Rough figures, taken from calculations and perturbed at random.

Going by approximate DFT-r2SCAN, the transition level ε(2−/3−) measured from the VBM for the complex formed by a Be substitutional on Ga and a vacancy on the Ga sublattice in monoclinic Ga₂O₃ (remark: Be_Ga–v_Ga can rearrange into a lower defect) should be 1.7 eV.
The approximate DFT-r2SCAN functional places the lowest energy found relative to the nearest-neighbour configuration for defects 3.92 Å apart in charge state +1 for the complex formed by a Lu substitutional on Hf and a vacancy on the O sublattice in monoclinic HfO₂ at 0.1 eV.
According to approximate DFT-r2SCAN, the impurity energy difference (Al₀.₂₅Ga₀.₇₅N bulk minus GaN bulk) for H as an interstitial at the interface of Al0.25Ga0.75N on GaN(0001) (2.85×10¹⁴ per cm²) equals -0.06 eV.
If approximate DFT-r2SCAN is used for the complex formed by a N substitutional on O and a N substitutional on O in monoclinic HfO₂ (P2₁/c), the resulting transition level ε(+/2−) measured from the VBM is about 1.99 eV.
In approximate r²SCAN+rVV10 with HSE06 band edges, the barrier height Φ_Bn associated with a cubic Rh (100)/tetragonal CdSnP₂ (100) stack (remark: this method failed a lab check: a barrier's change between two metals on one substrate) is 0.2 eV.
With approximate DFT-r2SCAN, the lowest energy found relative to the nearest-neighbour configuration for defects 3.56 Å apart in charge state 0 for the complex formed by a Hf substitutional on Al and a N substitutional on O in corundum (Al₂O₃) is about 0.34 eV.
In this work, the bulk-to-site segregation energy for sample 3 of the Si₀.₅Ge₀.₅/amorphous Ti₀.₃₃(Si,Ge)0.67 junction with Si replaced by In at site 2 of plane 1 (neighbour shell of 1 Ti, 3 Ge and 1 Si) at the approximate HSE06 with spin–orbit coupling level is -1.22 eV.
For the pairing energy for Fermi level in the middle of the gap (positive means attraction) of C on Si's site next to interstitial O in 4H-SiC (P63mc) (remark: C_Si–O_i can rearrange into a lower defect), approximate DFT-HSE06 yields about 1.31 eV.
